| Crystal | Space group | Functional | Result |
|---|---|---|---|
| Zr₃O | R3̄c | ML-DFT (r2SCAN) | average linear thermal expansivity at T = 300 K 6.8 ppm/K |
| SrCu₂O₂ | I4₁/amd | ML-DFT (r2SCAN) | average linear thermal expansivity at T = 300 K 12.3 ppm/K |
| Ti₆Sc₂Te | P4₂/mnm | ML-DFT (r2SCAN) | average linear thermal expansivity at T = 300 K 9.6 ppm/K |
| Cs6GaSb4Br18Cl3 | P-3m1 | ML-r2SCAN+rVV10, quasi-harmonic to first order | mean linear thermal expansion coefficient at 300 K from r2SCAN 28.9 ppm/K |
| LaTa5Ge3 | R32 | ML-DFT (r2SCAN) | average linear thermal expansivity at T = 300 K 7.1 ppm/K |
| SrHg₂O₃ | Cmmm | ML-DFT (r2SCAN) | average linear thermal expansivity at T = 300 K 13.4 ppm/K |
| Sc₆Co₄Cu₃Rh | I4/m | ML-r2SCAN, quasi-harmonic to first order | mean linear thermal expansion coefficient at 300 K from r2SCAN 11.6 ppm/K |
| Mn₃Ir₄Ga | P6̄m2 | ML-r2SCAN, quasi-harmonic to first order | mean linear thermal expansion coefficient at 300 K from r2SCAN 9.4 ppm/K |
| CoCu₃Ag₃Au₃ | P31m | ML-r2SCAN, quasi-harmonic to first order | mean linear thermal expansion coefficient at 300 K from r2SCAN 18.3 ppm/K |
| Ba₆AuN | P3̄1m | ML-DFT (r2SCAN) | average linear thermal expansivity at T = 300 K 17.9 ppm/K |
| Fe₄Ir₃ | R3̄m | ML-r2SCAN, quasi-harmonic to first order | mean linear thermal expansion coefficient at 300 K from r2SCAN 8.7 ppm/K |
| Pt2YGa | Fm-3m | ML-DFT (r2SCAN) | average linear thermal expansivity at T = 300 K 18.0 ppm/K |
| HfLa₃O₆Zn₂ | P3m1 | ML-r2SCAN, quasi-harmonic to first order | mean linear thermal expansion coefficient at 300 K from r2SCAN 8.4 ppm/K |
| dolomite-type MgSn(BO₃)₂ | - | ML-r2SCAN, quasi-harmonic to first order | mean linear thermal expansion coefficient at 300 K from r2SCAN 6.3 ppm/K |
| Ta₂Mn₈Nb₃W₇ | Fddd | ML-DFT (r2SCAN) | average linear thermal expansivity at T = 300 K 6.6 ppm/K |
| Ca2Lu2GeB4O13 | R-3c | ML-r2SCAN, quasi-harmonic to first order | mean linear thermal expansion coefficient at 300 K from r2SCAN 5.1 ppm/K |
| ZrNiGe | F4̄3m | ML-r2SCAN+rVV10, quasi-harmonic to first order | mean linear thermal expansion coefficient at 300 K from r2SCAN 7.9 ppm/K |
| Cs2ZrSb2 | Ibam | ML-r2SCAN+rVV10, quasi-harmonic to first order | mean linear thermal expansion coefficient at 300 K from r2SCAN 19.9 ppm/K |
| Zr₂Co₂In | P4/mbm | ML-DFT (r2SCAN) | average linear thermal expansivity at T = 300 K 9.7 ppm/K |
| Ni₂Al₃ | P3̄m1 | ML-DFT (r2SCAN) | average linear thermal expansivity at T = 300 K 9.8 ppm/K |
| Sn₃GeO₆ | R3 | ML-DFT (r2SCAN) | average linear thermal expansivity at T = 300 K 8.4 ppm/K |
| Th₃GeSi | Cmmm | ML-DFT (r2SCAN) | average linear thermal expansivity at T = 300 K 8.4 ppm/K |
| ZrTiN | I4₁md | ML-r2SCAN, quasi-harmonic to first order | mean linear thermal expansion coefficient at 300 K from r2SCAN 5.2 ppm/K |
| AlN2 | R-3m | ML-DFT (r2SCAN) | average linear thermal expansivity at T = 300 K 6.8 ppm/K |